Estimates, from a fitted model

# ML-estimated elastic stiffness constant C12 [GPa]; ML-estimated Debye temperature Θ_D [K]
MnGe2 = 37, 390
P63/mmc Zn2Sn = 43, 243
CrAl2 = 52, 521
P0.19Cr0.81 = 67, 520
TiCl (Fm-3m, No. 225) = 30, 303
Tm4GaNi = 44, 218
HoMg2 = 29, 276
LuSi2Mo2C = 130, 396
RbCo = 10, 111
KCaF3 = 23, 419
Re2La = 130, 177
F = 3.6, 157
Te0.2O0.8 (P3121, No. 152) = 18, 298
Ti0.31Zr0.69 = 73, 285
Sr(HO)2 = 29, 337
Zr0.8Hf0.2 = 70, 249
Mg0.96Mn0.04O2H2 = 44, 570
Ti2Fe5SO14 = 110, 522
TlZnF3 = 56, 292
RbCl0.1F0.9 = 13, 217
V5As3 = 77, 405
As3Pd = 61, 283
Ti(WO4)2 = 74, 336
Ag0.92S0.08Au3 = 130, 166
CsTaF6 = 9, 146
Zn2O = 69, 291
Ba0.6Sr0.4SiNiO4 = 77, 453
Mg0.16Nb0.84O3Pb = 70, 318
LaNbMn = 33, 200
LuNi2Al2Si = 77, 407
Ir0.6Rh0.4B1.97 (P6/mmm, No. 191) = 200, 459